According to ML-HSE06 + SOC, Ga0.5In0.5P/Al0.6875Ga0.3125As0.875P0.125 on GaAs(001) (remark: this method failed a lab check) has a ΔEc (Al0.6875Ga0.3125As0.875P0.125 relative to In0.5Ga0.5P) of 0.06 eV.
At the ML-HSE06 + SOC level, In0.125Ga0.875As0.1875Sb0.8125/In0.8125Ga0.1875As0.5P0.5 on GaSb(001) (remark: this method failed a lab check) shows a ΔEc (In0.8125Ga0.1875As0.5P0.5 relative to In0.125Ga0.875As0.1875Sb0.8125) of -0.36 eV.
At the ML-HSE06 + SOC level, In0.4375Ga0.5625As0.1875Sb0.8125/In0.5Al0.5As0.4375P0.5625 on AlAs0.25Sb0.75(001) (remark: this method failed a lab check) shows a ΔEc (In0.5Al0.5As0.4375P0.5625 relative to In0.4375Ga0.5625As0.1875Sb0.8125) of 0.20 eV.
At the ML-HSE06 + SOC level, AlSb0.9375P0.0625/GaSb on GaSb(001) (remark: this method failed a lab check) shows a ΔEc (GaSb relative to AlP0.0625Sb0.9375) of -0.39 eV.
According to ML-HSE06 + SOC, GaAs/Al0.375Ga0.625As0.4375Sb0.5625 on GaAs(001) (remark: this method failed a lab check) has a ΔEc (Al0.375Ga0.625As0.4375Sb0.5625 relative to GaAs) of 0.29 eV.
At the ML-HSE06 + SOC level, Ga0.75In0.25Sb/Cd0.375Mg0.625S0.75Se0.25 on InAs0.0625P0.9375(001) (remark: this method failed a lab check) shows a ΔEc (Cd0.375Mg0.625S0.75Se0.25 relative to In0.25Ga0.75Sb) of -0.07 eV.
According to ML-HSE06 + SOC, Al0.125Ga0.875As0.8125P0.1875/AlP0.9375As0.0625 on GaAs(001) (remark: this method failed a lab check) has a ΔEc (AlAs0.0625P0.9375 relative to Al0.125Ga0.875As0.8125P0.1875) of -0.48 eV.
According to ML-HSE06 + SOC, Zn0.6875Mg0.3125O/Ga0.9375In0.0625N on ZnO(0001) (remark: this method failed a lab check) has a ΔEc (In0.0625Ga0.9375N relative to Mg0.3125Zn0.6875O) of -0.29 eV.
At the ML-HSE06 + SOC level, GaAs/Al0.6875Ga0.3125As on ZnSe(001) (remark: this method failed a lab check) shows a ΔEc (Al0.6875Ga0.3125As relative to GaAs) of 0.25 eV.
According to ML-HSE06 + SOC, Al0.5625Ga0.4375As0.625Sb0.375/AlSb0.25As0.75 on GaAs(001) (remark: this method failed a lab check) has a ΔEc (AlAs0.75Sb0.25 relative to Al0.5625Ga0.4375As0.625Sb0.375) of -0.26 eV.
At the ML-HSE06 + SOC level, GaP0.6875As0.3125/Al0.375In0.625P on GaAs(110) (remark: this method failed a lab check) shows a ΔEc (In0.625Al0.375P relative to GaAs0.3125P0.6875) of 0.00 eV.
According to ML-HSE06 + SOC, Al0.3125Ga0.6875As/In0.6875Ga0.3125P on GaAs(001) (remark: this method failed a lab check) has a ΔEc (In0.6875Ga0.3125P relative to Al0.3125Ga0.6875As) of -0.28 eV.
According to ML-HSE06 + SOC, In0.375Al0.4375Ga0.1875As/InP0.9375As0.0625 on InSb(001) (remark: this method failed a lab check) has a ΔEc (InAs0.0625P0.9375 relative to In0.375Al0.4375Ga0.1875As) of -0.02 eV.
At the ML-HSE06 + SOC level, Zn0.5Hg0.5Se/Al0.625In0.375As on In0.25Ga0.75As(110) (remark: this method failed a lab check) shows a ΔEc (In0.375Al0.625As relative to Hg0.5Zn0.5Se) of 1.10 eV.
At the ML-HSE06 + SOC level, Ge/Ga0.5625In0.4375P on In0.75Al0.25As(001) (remark: this method failed a lab check) shows a ΔEc (In0.4375Ga0.5625P relative to Ge) of 0.42 eV.
According to ML-HSE06 + SOC, AlP0.625As0.375/Ge0.25Si0.75 on Ge(110) (remark: this method failed a lab check) has a ΔEc (Si0.75Ge0.25 relative to AlAs0.375P0.625) of -0.13 eV.